Estimates, from a fitted model

For each compound: ML-estimated work function [eV]; ML-estimated energy of formation [eV/atom]
intermetallic Nd₀.₃Pr₀.₇ is 3.00 -0.07
intermetallic Ta₂Cu is 4.51 0.02
chromium disulfide is 5.07 -0.76
intermetallic Yb₃ErIn₃ is 3.17 -0.50
intermetallic Zr₈Pb₃ is 3.90 -0.40
Ge2Pb2O5 is 4.85 -1.55
GeO is 5.52 -1.41
barium hafnium titanium oxide (BaHf₀.₁Ti₀.₉O₃) is 4.47 -3.47